Surrogate-model predictions for materials that may not exist

| formula | symmetry | theory | G [GPa] |
|---|---|---|---|
| Cr2Si4O11 | P2 | ML-r²SCAN+U | 59 |
| NbAg₂Si₂ | I4/mmm, tetragonal | ML-r2SCAN | 49 |